A fitted model's guesses for materials that may not exist (not simulated directly).

1. TiCoO4 (C2/m), neutral cobalt vacancy defect (VCo), Co-rich: ML-r2SCAN+U formation energy E_f 6.5 eV
2. MnFe3Sn3Pd6 (Immm), neutral palladium vacancy defect (VPd), Pd-rich: ML-r2SCAN meta-GGA formation energy E_f 1.0 eV
3. Ca3B2S6 (C2/c), neutral boron vacancy defect (VB), B-rich: ML-r2SCAN+rVV10 formation energy E_f 3.0 eV
4. Ca2WMoO8 (P-1), neutral oxygen vacancy defect (VO), O-rich: ML-r2SCAN meta-GGA formation energy E_f 4.4 eV
5. TiNiPd (P-62m), neutral titanium vacancy defect (VTi), Ti-rich: ML-r2SCAN meta-GGA formation energy E_f 2.8 eV
6. AgGe3S4 (Pm), neutral germanium vacancy defect (VGe), Ge-rich: ML-r2SCAN+rVV10 formation energy E_f 0.6 eV
7. CdSiS3 (P-31m), neutral sulfur vacancy defect (VS), S-rich: ML-r2SCAN meta-GGA formation energy E_f 2.3 eV
8. KTi4Se5 (R-3m), neutral selenium vacancy defect (VSe), Se-rich: ML-r2SCAN meta-GGA formation energy E_f 3.8 eV
9. ferrous sulphite (Pbcm), neutral iron vacancy defect (VFe), Fe-rich: ML-r2SCAN meta-GGA formation energy E_f 2.4 eV
10. In2Se5 (Ia-3), neutral selenium vacancy defect (VSe), Se-rich: ML-r2SCAN+rVV10 formation energy E_f 1.0 eV
11. Rb2HgF4 (I4/mmm), neutral fluorine vacancy defect (VF), F-rich: ML-r2SCAN meta-GGA formation energy E_f 3.7 eV
12. Ti2MnSi (Cmcm), neutral titanium vacancy defect (VTi), Ti-rich: ML-GGA-PBEsol formation energy E_f 3.0 eV
13. Zn2CdCl4F2 (P21), neutral chlorine vacancy defect (VCl), Cl-rich: ML-r2SCAN+rVV10 formation energy E_f 3.6 eV
14. Hf7Sc3ZnGaN7 (P-6m2), neutral nitrogen vacancy defect (VN), N-rich: ML-r2SCAN meta-GGA formation energy E_f 4.0 eV
15. CdNi2S4 (Fd-3m), neutral cadmium vacancy defect (VCd), Cd-rich: ML-r2SCAN meta-GGA formation energy E_f 2.2 eV
16. Zn2TaN3 (P3121), neutral tantalum vacancy defect (VTa), Ta-rich: ML-r2SCAN meta-GGA formation energy E_f 9.1 eV
17. orthorhombic Gd2TiO5, neutral oxygen vacancy defect (VO), O-rich: ML-r2SCAN meta-GGA formation energy E_f 6.0 eV
18. Ti2GeSi3 (C2), neutral germanium vacancy defect (VGe), Ge-rich: ML-r2SCAN meta-GGA formation energy E_f 1.9 eV
19. Hf4WO2 (C2/m), neutral O vacancy, O-rich: ML-r2SCAN meta-GGA formation energy E_f 5.8 eV
20. Ru7Nb3O20 (Pmmn), neutral ruthenium vacancy defect (VRu), Ru-rich: ML-r2SCAN meta-GGA formation energy E_f 1.8 eV
21. Mg2NpN3 (C2/m), neutral N vacancy, N-rich: ML-r2SCAN+rVV10 formation energy E_f 2.6 eV
22. Zr2W3Al (Amm2), neutral zirconium vacancy defect (VZr), Zr-rich: ML-r2SCAN meta-GGA formation energy E_f 4.2 eV
23. strontium scandate (Pnma), neutral oxygen vacancy defect (VO), O-rich: ML-r2SCAN meta-GGA formation energy E_f 7.1 eV
24. Mg4Cu3Sn2P9 (Pm-3m), neutral copper vacancy defect (VCu), Cu-rich: ML-r2SCAN meta-GGA formation energy E_f 0.9 eV
25. Ta8Pt (I4/mmm), neutral platinum vacancy defect (VPt), Pt-rich: ML-r2SCAN meta-GGA formation energy E_f 4.1 eV
26. In2Cu (I4/mcm), neutral Cu vacancy, Cu-rich: ML-r2SCAN meta-GGA formation energy E_f 0.2 eV
27. SrRu2B2 (I4/mmm), neutral Ru vacancy, Ru-rich: ML-r2SCAN meta-GGA formation energy E_f 2.6 eV
28. La7AgRh2Au7 (Pmm2), neutral rhodium vacancy defect (VRh), Rh-rich: ML-r2SCAN meta-GGA formation energy E_f 1.3 eV
29. terbium digermanate (P41212), neutral oxygen vacancy defect (VO), O-rich: ML-r2SCAN meta-GGA formation energy E_f 3.7 eV
30. Au2Al2Fe (P63/mmc), neutral Al vacancy, Al-rich: ML-r2SCAN meta-GGA formation energy E_f 1.6 eV
31. LaZrN2 (Fd-3m), neutral N vacancy, N-rich: ML-r2SCAN meta-GGA formation energy E_f 3.8 eV
32. LiMg3Ag3Mo6Se8S3 (P-1), neutral selenium vacancy defect (VSe), Se-rich: ML-r2SCANh formation energy E_f 3.1 eV